Estimated by a model fitted to DFT

Nb on Ga's site next to interstitial Cr in β-Ga2O3 (space group C2/m) was studied in ML-predicted HSE06 hybrid DFT (remark: shallow levels aren't counted), where its (+4/+3) thermodynamic transition level above the valence band edge equals 2.14 eV.

The W–Li complex (W_Ga–Li_Ga) in cubic GaP was studied in surrogate HSE06 hybrid DFT (remark: shallow levels aren't counted), where its (0/-1) thermodynamic transition level above the valence band edge equals 1.22 eV.

The Fe–Sc complex (Fe_i–Sc_Si) in beta-Si3N4 was studied in ML-estimated HSE06 hybrid DFT (remark: shallow levels aren't counted), where its (0/-1) thermodynamic transition level above the valence band edge equals 3.71 eV.

Interstitial Fe next to interstitial H in C (space group Fd-3m) was studied in ML-estimated HSE06 hybrid DFT (remark: shallow levels aren't counted), where its (+2/+1) thermodynamic transition level above the valence band edge equals 0.04 eV.

The Ti–Ti complex (Ti_Mg–Ti_Mg) in rock-salt MgO was studied in surrogate HSE06 hybrid DFT (remark: shallow levels aren't counted), where its (+1/0) thermodynamic transition level above the valence band edge equals 5.03 eV.

The Sc–N complex (Sc_Si–N_C) in 3C-SiC was studied in surrogate HSE06 hybrid DFT (remark: shallow levels aren't counted), where its (+1/0) thermodynamic transition level above the valence band edge equals 0.01 eV.

Within ML-predicted HSE06 hybrid DFT, the Cr–Cl complex (Cr_i–Cl_Se) in 2H-WSe2 (remark: shallow levels aren't counted) is found to have a (+1/0) thermodynamic transition level above the valence band edge of 1.15 eV.

The Mn–C complex (Mn_i–C_Al) in alpha-Al2O3 was studied in surrogate HSE06 hybrid DFT (remark: shallow levels aren't counted), where its (+1/0) thermodynamic transition level above the valence band edge equals 4.21 eV.